Rb2InP2S7 (space group No. 12)
functional: ML-hybrid DFT (HSE06)
estimated band gap: 2.96 eV

Ca3SrTe4 (space group No. 123)
functional: ML-r2SCAN+rVV10
electron effective mass m*: 0.38 m_e